These calculated values have been blurred a little, so none is exact.

Approximate HSE06+SOC puts the Ec(GaAs0.375Sb0.625) - Ec(In0.4375Ga0.5625As) for the InGaAs (In content 43.75%)–GaAsSb (Sb content 62.5%) heterointerface, strained to InP (001) at about 0.45 eV.
The table lists the approximate HSE06+SOC Ec(ZnTe) - Ec(MgSe0.75Te0.25) for the MgSeTe (Te content 25%)–ZnTe heterointerface, strained to ZnTe (001) as 0.49 eV.
If you need the Ec(GaN) - Ec(Al0.375Ga0.625N) for the AlGaN (Al content 37.5%)–GaN heterointerface, strained to ZnO (0001), approximate HSE06+SOC gives -0.4 eV.
With exchange and correlation described by approximate HSE06+SOC, the Ec(In0.75Ga0.25As) - Ec(In0.875Al0.125As0.5P0.5) for In0.875Al0.125As0.5P0.5/In0.75Ga0.25As on In0.75Ga0.25As(001) is -0.63 eV.
Approximate HSE06+SOC puts the Ec(GaAs0.9375P0.0625) - Ec(GaAs0.5625P0.4375) for GaAs0.5625P0.4375/GaAs0.9375P0.0625 on GaAs0.5625P0.4375(001) at -0.33 eV.
If you need the Ec(β-Al0.5In0.5GaO3) - Ec(β-Al1.5In0.25Ga0.25O3) for the β-Al1.5In0.25Ga0.25O3–β-Al0.5In0.5GaO3 heterointerface, strained to β-Ga2O3 (010), approximate dielectric-dependent hybrid+SOC gives -1.0 eV.
Question: For the GaAsSb (Sb content 81.25%)–InGaAs (In content 75%) heterointerface, strained to InP (001), what is the Ec(In0.75Ga0.25As) - Ec(GaAs0.1875Sb0.8125) in approximate HSE06+SOC? Answer: about -0.7 eV.
For the Ec(GaAs) - Ec(Al0.125Ga0.875P0.6875Sb0.3125) of the Al0.125Ga0.875P0.6875Sb0.3125–GaAs heterointerface, strained to GaAs (001), approximate HSE06+SOC yields about -0.17 eV.
Q: What is the approximate HSE06+SOC Ec(InAs0.375P0.625) - Ec(In0.6875Ga0.3125As) for the InGaAs (In content 68.75%)–InAsP (P content 62.5%) heterointerface, strained to InP (001)? A: 0.2 eV.
Result for the CdMgS (Cd content 6.25%)–ZnSe heterointerface, strained to ZnSe (110), approximate HSE06+SOC level, Ec(ZnSe) - Ec(Cd0.0625Mg0.9375S): -0.38 eV.
Approximate HSE06+SOC puts the Ec(In0.6875Ga0.3125P) - Ec(In0.1875Ga0.8125As) for the InGaAs (In content 18.75%)–InGaP (In content 68.75%) heterointerface, strained to In0.6875Ga0.3125P (001) at 0.31 eV.
If you need the Ec(Al0.1875Ga0.8125As) - Ec(In0.25Al0.75P) for In0.25Al0.75P/Al0.1875Ga0.8125As on GaAs(001), approximate HSE06+SOC gives 0.3 eV.
Using approximate HSE06+SOC, we find that the Ec(GaAs) - Ec(Al0.5625Ga0.4375As0.8125P0.1875) for the Al0.5625Ga0.4375As0.8125P0.1875–GaAs heterointerface, strained to GaAs (001) is 0.02 eV.
With the approximate HSE06+SOC functional, the Ec(GaP0.0625Sb0.9375) - Ec(InAs) for the InAs–GaPSb (Sb content 93.75%) heterointerface, strained to InAs (001) works out to about 0.8 eV.
For the Ec(Zn0.9375Mg0.0625Se) - Ec(MgS0.5Se0.5) for MgS0.5Se0.5/Zn0.9375Mg0.0625Se on Zn0.8125Cd0.1875Se(001), the approximate HSE06+SOC value is -0.38 eV.
At the approximate HSE06+SOC level, the Ec(Si0.28125Ge0.625Sn0.09375) - Ec(Ge) for the Ge–Si0.28125Ge0.625Sn0.09375 heterointerface, strained to Ge (001) is about -0.16 eV.
For the AlAsSb (Sb content 68.75%)–InGaAs (In content 62.5%) heterointerface, strained to InP (001), we find the approximate HSE06+SOC Ec(In0.625Ga0.375As) - Ec(AlAs0.3125Sb0.6875) to be -1.17 eV.
The approximate HSE06+SOC value of the Ec(AlSb) - Ec(In0.5Al0.25Ga0.25Sb) for the In0.5Al0.25Ga0.25Sb–AlSb heterointerface, strained to GaSb (001) is about 0.31 eV.
